Estimated by a model fitted to DFT

Calculations on P63/mmc Co(10-11) on a R-3c Ni3C(10-14) substrate with ML-r2SCAN+rVV10 yield a work per unit area to separate the interface into two free surfaces of 4.14 J/m2.
Calculations on Pm-3m Ca3PN(110) on I-42d CuAlS2(101) with ML-r2SCAN+rVV10 yield a work per unit area to separate the interface into two free surfaces of 0.95 J/m2.
Calculations on I-4 Ni3P(101) on Pmmn Cu3Al(100) with ML-r2SCAN+rVV10 yield a work per unit area to separate the interface into two free surfaces of 3.26 J/m2.
With ML-r2SCAN+rVV10, we obtain for Rh(001) deposited on Ta-terminated TaN(10−11) (tungsten carbide structure) (remark: this method has passed no lab check, and failed one on pairs that react) a reversible work per unit area to separate the interface into two free surfaces of 5.37 J/m2.
Calculations on Fm-3m Co2FeAl(111) on a R-3c IrF3(10-11) substrate with ML-r2SCAN+rVV10 (remark: this method failed a lab check: work of separation) yield a work per unit area to separate the interface into two free surfaces of 2.73 J/m2.
Calculations on Pm-3m LaMg(110) on a Fm-3m Ba2MgWO6(100) substrate with ML-r2SCAN+rVV10 (remark: this method failed a lab check: work of separation) yield a work per unit area to separate the interface into two free surfaces of 1.68 J/m2.
With ML-r2SCAN+rVV10, we obtain for Ce(001) deposited on Si3N4(0001) (α-silicon nitride structure) (remark: this method failed its lab check) a reversible work per unit area to separate the interface into two free surfaces of 2.99 J/m2.
With ML-r2SCAN+rVV10, we obtain for P21/c ZrO2(110) on Pnma CuSbS2(001) a work per unit area to separate the interface into two free surfaces of 0.58 J/m2.
Calculations on Pnnm Pd2B(101) on I4/mmm ZrH2(112) with ML-r2SCAN+rVV10 yield a work per unit area to separate the interface into two free surfaces of 3.15 J/m2.
Calculations on P63/mmc Ru(0001) on R-3c Ni3C(11-23) with ML-r2SCAN+rVV10 yield a work per unit area to separate the interface into two free surfaces of 4.76 J/m2.
Calculations on Pnma Pd3B(001) on an I4/mcm AgAuF4(110) substrate with ML-r2SCAN+rVV10 (remark: this method failed a lab check: work of separation) yield a work per unit area to separate the interface into two free surfaces of 1.23 J/m2.
With ML-r2SCAN+rVV10, we obtain for Pnma Cr3C(001) on a Fm-3m ThN(100) substrate a work per unit area to separate the interface into two free surfaces of 2.99 J/m2.
Calculations on Pm-3n Mo3Ga(110) on Fm-3m Ir(110) with ML-r2SCAN+rVV10 yield a work per unit area to separate the interface into two free surfaces of 6.65 J/m2.
With ML-r2SCAN+rVV10, we obtain for P42/mnm ZnF2(101) on a P6322 SrTa4O11(11-22) substrate a work per unit area to separate the interface into two free surfaces of 0.82 J/m2.
Calculations on C2/m TaSb2(10-1) on I4/mcm Co2B(211) with ML-r2SCAN+rVV10 yield a work per unit area to separate the interface into two free surfaces of 2.19 J/m2.
With ML-r2SCAN+rVV10, we obtain for Fm-3m Pb(110) on P63/mmc Ti2InN(10-10) a work per unit area to separate the interface into two free surfaces of 1.24 J/m2.
Calculations on Im-3m W(100) on a R-3m AgInO2(01-12) substrate with ML-r2SCAN+rVV10 (remark: this method failed a lab check: work of separation) yield a work per unit area to separate the interface into two free surfaces of 3.17 J/m2.
With ML-r2SCAN+rVV10, we obtain for Pnma SrNbO3(100) on P-4m2 CdZnTe2(100) [zincblende (110)] (remark: this method failed a lab check: work of separation) a work per unit area to separate the interface into two free surfaces of 1.02 J/m2.
Calculations on Im-3m Na(110) on a Pa-3 RuTe2(110) substrate with ML-r2SCAN+rVV10 (remark: this method failed a lab check: work of separation) yield a work per unit area to separate the interface into two free surfaces of 1.29 J/m2.
Calculations on P6/mmm YCu5(10-10) on a P63/mmc Ti2GaN(0001) substrate with ML-r2SCAN+rVV10 yield a work per unit area to separate the interface into two free surfaces of 3.66 J/m2.
With ML-r2SCAN+rVV10, we obtain for Ir(001) deposited on B-terminated ZrB2(0001) (aluminium diboride structure) (remark: this method has passed no lab check, and failed one on pairs that react) a reversible work per unit area to separate the interface into two free surfaces of 5.49 J/m2.
With ML-r2SCAN+rVV10, we obtain for Fm-3m Rb2Te(110) on Fm-3m CdO(100) a work per unit area to separate the interface into two free surfaces of 0.41 J/m2.
Calculations on Au(001) on N-ended Ti3AlN(111) (antiperovskite structure) with ML-r2SCAN+rVV10 (remark: this method has passed no lab check, and failed one on pairs that react) yield a reversible work per unit area to separate the interface into two free surfaces of 2.48 J/m2.
With ML-r2SCAN+rVV10, we obtain for Pm-3m ZrIr3(100) on a Fm-3m YSe(100) substrate a work per unit area to separate the interface into two free surfaces of 3.48 J/m2.
Calculations on Fm-3m VH2(110) on a Fm-3m HfO2(111) substrate with ML-r2SCAN+rVV10 (remark: this method failed a lab check: work of separation) yield a work per unit area to separate the interface into two free surfaces of 1.69 J/m2.
Calculations on Fm-3m Na2Se(111) on a P4/nmm BiOI(001) substrate with ML-r2SCAN+rVV10 yield a work per unit area to separate the interface into two free surfaces of 0.25 J/m2.
With ML-r2SCAN+rVV10, we obtain for Pnnm CuSe2(101) on P4/nmm BiOCl(001) (remark: this method failed a lab check: work of separation) a work per unit area to separate the interface into two free surfaces of 0.21 J/m2.
Calculations on P63/mmc Ho(0001) on a Fm-3m Mg2Si(110) substrate with ML-r2SCAN+rVV10 (remark: this method failed a lab check: work of separation) yield a work per unit area to separate the interface into two free surfaces of 2.06 J/m2.
With ML-r2SCAN+rVV10, we obtain for P4mm PbTiO3(100) on I-4 ZnIn2Se4(001) a work per unit area to separate the interface into two free surfaces of 1.11 J/m2.
Calculations on R-3m KErS2(0001) on Fm-3m CdF2(111) with ML-r2SCAN+rVV10 yield a work per unit area to separate the interface into two free surfaces of 0.46 J/m2.
With ML-r2SCAN+rVV10, we obtain for P21/c Co2Al9(101) on F-43m NiMnSb(111) a work per unit area to separate the interface into two free surfaces of 3.02 J/m2.
With ML-r2SCAN+rVV10, we obtain for Fd-3m Si(111) on a R-3m RbHoS2(11-20) substrate a work per unit area to separate the interface into two free surfaces of 1.21 J/m2.